Formula; Functional; Remark; Electron barrier from the first layer into the second [eV]
Al0.25Ga0.75P/GaAs0.125P0.875 on GaP(001); ML-HSE06 with spin–orbit coupling; this method failed a lab check; 0.1
Ga0.75Al0.25N/In0.125Al0.25Ga0.625N on AlN(0001); ML-HSE06 with spin–orbit coupling; this method failed a lab check; -0.4
Ge/ZnSe0.8125Te0.1875 on In0.344Ga0.656P(001); ML-HSE06 with spin–orbit coupling; this method failed a lab check; 0.1
Ga0.6875Al0.3125As/Al0.375Ga0.625As0.75P0.25 on GaAs(001); ML-HSE06 with spin–orbit coupling; this method failed a lab check; 0.1
Ga0.8125Al0.1875As/Ge0.90625Si0.09375 on GaAs(001); ML-HSE06 with spin–orbit coupling; this method failed a lab check; -0.1
GaSb0.4375As0.5625/Al0.0625Ga0.9375As0.1875Sb0.8125 on InAs(001); ML-HSE06 with spin–orbit coupling; this method failed a lab check; 0.3
InAs/In0.625Al0.1875Ga0.1875As0.75Sb0.25 on InP(001); ML-HSE06 with spin–orbit coupling; this method failed a lab check; 0.4
CdSe/GaSb on In0.375Al0.625Sb(001); ML-HSE06 with spin–orbit coupling; this method failed a lab check; 0.4
In0.1875Ga0.8125As/In0.9375Ga0.0625As0.1875P0.8125 on AlP0.3125Sb0.6875(001); ML-HSE06 with spin–orbit coupling; this method failed a lab check; 0.2
GaSb0.5As0.5/In0.6875Ga0.3125As0.1875P0.8125 on GaAs0.8125Sb0.1875(001); ML-HSE06 with spin–orbit coupling; this method failed a lab check; -0.3
InSb0.125As0.875/InP0.875As0.125 on In0.3125Al0.6875Sb(001); ML-HSE06 with spin–orbit coupling; this method failed a lab check; 0.4
GaSb0.4375As0.5625/Ga0.625Al0.375As on Al0.75Ga0.25As(001); ML-HSE06 with spin–orbit coupling; this method failed a lab check; 0.1
Al0.6875Ga0.3125As0.6875P0.3125/Al0.1875In0.8125As on InP(001); ML-HSE06 with spin–orbit coupling; this method failed a lab check; -0.5
In0.375Ga0.625As0.75P0.25/Al0.0625In0.9375P on GaAs(001); ML-HSE06 with spin–orbit coupling; this method failed a lab check; 0.1
In0.6875Al0.3125As0.5625P0.4375/Mg0.3125Hg0.6875Te on GaSb(001); ML-HSE06 with spin–orbit coupling; this method failed a lab check; -0.1
MgTe0.6875S0.3125/InAs0.1875P0.75Sb0.0625 on InP(001); ML-HSE06 with spin–orbit coupling; this method failed a lab check; -1.1
Cd0.6875Zn0.3125Se/InAs on InP(001); ML-HSE06 with spin–orbit coupling; this method failed a lab check; -0.3
HgTe/Hg0.375Mg0.625S on InP(110); ML-HSE06 with spin–orbit coupling; this method failed a lab check; 0.3
In0.25Ga0.75As0.125Sb0.875/AlSb0.5625As0.4375 on InP(001); ML-HSE06 with spin–orbit coupling; this method failed a lab check; 0.2
Cd0.9375Mg0.0625S0.0625Se0.9375/In0.3125Al0.6875As0.5Sb0.5 on InAs(001); ML-HSE06 with spin–orbit coupling; this method failed a lab check; 0.9
Ga0.1875Al0.8125As/In0.3125Al0.6875As0.5625Sb0.4375 on Al0.0625Ga0.9375As(001); ML-HSE06 with spin–orbit coupling; this method failed a lab check; -0.1
Ga0.75Al0.25N/Al0.8125In0.1875N on Al0.25Ga0.75N(10−10); ML-HSE06 with spin–orbit coupling; this method failed a lab check; 0.0
Ge0.875Si0.125/Ge0.46875Si0.53125 on GaAs(110); ML-HSE06 with spin–orbit coupling; this method failed a lab check; -0.2
In0.1875Ga0.8125As0.125Sb0.875/Ga0.625In0.375As on InP(110); ML-HSE06 with spin–orbit coupling; this method failed a lab check; -0.6